# Neural-network predictions for known or invented materials

| compound | method | contact potential [eV] |
|---|---|---|
| ScAl3(110) on top of Cu3Au(110), fit 3 | ML-r²SCAN+rVV10 | -0.76 |
| Sn(110) on top of Ti2AlN(0001) | ML-r²SCAN+rVV10 | -0.40 |